Surrogate-model predictions

BN [F-43m], O on N's site next to interstitial F | ML-estimated HSE06 | pair binding energy (O_N• + Fᵢ′ → (O_N-Fᵢ)×, energy released on pairing) 2.03 eV
hexagonal GaN, pair made of phosphorus replacing nitrogen and hafnium replacing gallium (P_N–Hf_Ga) | surrogate HSE06 | pair binding energy (EF = Ev + Eg/2, energy released on pairing) -0.22 eV
α-quartz SiO₂, pair made of a hydrogen interstitial and phosphorus replacing silicon (Hᵢ–P_Si) | surrogate HSE06 | pair binding energy (n-type limit, EF = Ec, energy released on pairing) 0.09 eV
bixbyite In2O3 [Ia-3], S on O's site next to interstitial O | surrogate HSE06 | pair binding energy (S_O•• + Oᵢ× → (S_O-Oᵢ)••, energy released on pairing) 1.98 eV
monoclinic HfO₂, pair made of lanthanum replacing hafnium and indium replacing hafnium (La_Hf–In_Hf) | ML-estimated HSE06 | pair binding energy (In_Hf′ + La_Hf′ → (In_Hf-La_Hf)′′, energy released on pairing) -0.06 eV
4H-SiC, pair made of scandium replacing silicon and antimony replacing silicon (Sc_Si–Sb_Si) | surrogate HSE06 | pair binding energy (Sb_Si• + Sc_Si′ → (Sb_Si-Sc_Si)×, energy released on pairing) 0.34 eV
wurtzite AlN [#186], pair made of a nickel interstitial and yttrium replacing aluminum (Niᵢ–Y_Al) | estimated HSE06 | pair binding energy (EF = Ev + Eg/2, energy released on pairing) 0.28 eV
monoclinic Ga₂O₃, pair made of interstitial oxygen and zinc replacing gallium (Oᵢ–Zn_Ga) | surrogate HSE06 | pair binding energy (Zn_Ga′ + Oᵢ• → (Zn_Ga-Oᵢ)×, energy released on pairing) 0.82 eV
wurtzite ZnO [P63mc], La on Zn's site next to interstitial Be | surrogate HSE06 | pair binding energy (La_Zn• + Beᵢ•• → (La_Zn-Beᵢ)•••, energy released on pairing) -0.93 eV
ordered Hf₀.₅Zr₀.₅O₂ [#7], pair made of yttrium replacing hafnium and silver replacing hafnium (Y_Hf–Ag_Hf), long-range-ordered alloy | surrogate HSE06 | pair binding energy (neutral pair from neutral constituents, energy released on pairing) 0.79 eV
quartz-type GeO₂, pair made of a potassium interstitial and carbon replacing germanium (Kᵢ–C_Ge) | ML-predicted HSE06 | pair binding energy (n-type limit, EF = Ec, energy released on pairing) 1.42 eV
monoclinic ZrO₂, pair made of sulfur replacing oxygen and niobium replacing zirconium (S_O–Nb_Zr) | ML-predicted HSE06 | pair binding energy (Nb_Zr• + S_O× → (Nb_Zr-S_O)•, energy released on pairing) 0.21 eV
θ-Al₂O₃, pair made of tungsten replacing aluminum and magnesium replacing aluminum (W_Al–Mg_Al) | ML-estimated HSE06 | pair binding energy (Mg_Al′ + W_Al′ → (Mg_Al-W_Al)′′, energy released on pairing) -0.38 eV
diamond cubic Si [#227], pair made of a substitutional sulfur impurity and a substitutional palladium impurity (S_Si–Pd_Si) | surrogate HSE06 | pair binding energy (Pd_Si′ + S_Si• → (Pd_Si-S_Si)×, energy released on pairing) 1.72 eV